Estimates from a network trained on simulations for real and hypothetical materials (not calculations).

When a neutral vacancy on the zirconium sublattice (V_{Zr}) in orthorhombic SrZrO3 in #62 (Zr-rich regime) is calculated with ML-r2SCAN, the defect formation enthalpy ΔHf is 16.3 eV. We ran ML-r²SCAN+rVV10 with HSE06 band edges on the HfSe3(001)/NaInS2(10-14) interface and found that its VBM of HfSe3 relative to NaInS2 is 0.1 eV. When trigonal PrHfSbO6 in #149 is calculated with ML-HSE06, the optical permittivity ε_opt is 3.6. We ran ML-r²SCAN with HSE06 band edges on WIr3 on c-BN(110) (remark: this method failed a lab check) and found that its n-type SBH is 3.2 eV. When Hf3Sr on amorphous HfO2 is calculated with ML-r2SCAN (remark: a learned potential made the glass), the unrelaxed work of adhesion is 2.8 J/m^2. We ran ML-HSE06 on orthorhombic Zn4CdAgAsS8(100) in #33 (from the bulk band edges) and found that its ionization potential (IP) is 6.4 eV. When cubic Co2GeO4(100) in #227 is calculated with ML-r2SCAN, the ionization potential (IP) is 5.8 eV. We ran ML-r2SCAN on monoclinic BaYAlTe4(100) in #15 and found that its γ_surf is 0.3 J/m^2. We ran ML-r²SCAN+rVV10 with HSE06 band edges on the IrO2(110)/ML GaSe contact (remark: this method failed a lab check) and found that its n-type SBH is 2.3 eV. We ran ML-r²SCAN+rVV10 on non-crystalline Si–Al–Mg–O (15 at.% Si, 12.6 at.% Al, 11.8 at.% Mg and 60.6 at.% O) (remark: a learned potential made the glass) and found that its ρ is 2.8 g/cm^3. When a vacancy on the sulfur sublattice (V_{S}) in triclinic Sr6TiSnSe5S5 in #1 is calculated with ML-r²SCAN+rVV10 with HSE06 band edges (remark: further charges may be stable), the (+/0) donor level above the valence band is 1.2 eV. When the interface between CoGa and diamond(111) is calculated with ML-r2SCAN, the interfacial energy γ is 3.2 J/m^2. We ran ML-HSE06 on fluorine at the selenium position (F_{Se}) in trigonal HgSe in #154 (remark: further charges may be stable) and found that its (+/0) donor level above the valence band is 1.2 eV. We ran ML-r2SCAN on cubic AlS2 in #205 (300 K) and found that its κL (isotopically pure) is 10 W/(m·K). We ran ML-r2SCAN on non-crystalline Si–Sc–Ta–Ti–O (19.1 at.% Si, 7 at.% Sc, 6 at.% Ta, 1.3 at.% Ti and 66.5 at.% O) (remark: a learned potential made the glass) and found that its formation energy is -3.1 eV atom⁻¹. When the LaPd3(111)/TlAgTe(100) interface is calculated with ML-r²SCAN+rVV10 (remark: this method failed a lab check), the work of separation per unit area is 1.4 J/m^2.